Formula & Functional & Remark & Interfacial work of separation [J/m²] \\
\hline
Ag(001) on SiC(10−10) (4H structure) & ML-r2SCAN+rVV10 & this method failed a lab check & 2.1 \\
Pb(111) on Li3PO4(110) (lithiophosphate structure) & ML-r2SCAN+rVV10 & this method failed a lab check & 0.3 \\
paratellurite-type TeO$_2$(101) with an Ag(111) overlayer & ML-r2SCAN+rVV10 & this method failed a lab check & 0.5 \\
Sn-terminated 211 MAX-type Ti$_2$SnC(0001) with a Mg(0001) overlayer & ML-r2SCAN+rVV10 & this method failed a lab check & 1.6 \\
Mo-terminated rhombohedral MoB2-type MoB$_2$(0001) with a Mo(110) overlayer & ML-r2SCAN+rVV10 & this method failed a lab check & 5.6 \\
B-type pentoxide-type Ta$_2$O$_5$(100) with a RuAl(110) overlayer & ML-r2SCAN+rVV10 & this method failed a lab check & 1.3 \\
ZrO2-terminated cubic perovskite-type BaZrO$_3$(001) with an Ir(001) overlayer & ML-r2SCAN+rVV10 & this method failed a lab check & 1.8 \\
β-YF3-type YF$_3$(001) with a Tl(0001) overlayer & ML-r2SCAN+rVV10 & this method failed a lab check & 0.4 \\
C-terminated ζ-Fe2N-type W$_2$C(110) with an Al(111) overlayer & ML-r2SCAN+rVV10 & this method failed a lab check & 2.6 \\
FeB-type HfSi(210) with a Ta(110) overlayer & ML-r2SCAN+rVV10 & this method failed a lab check & 3.9 \\
S-terminated 211 MAX-type Ti$_2$SC(0001) with an Ag(001) overlayer & ML-r2SCAN+rVV10 & this method failed a lab check & 1.6 \\
TiO$_2$(110) (brookite type) with a NiAl(110) overlayer & ML-r2SCAN+rVV10 & this method failed a lab check & 1.0 \\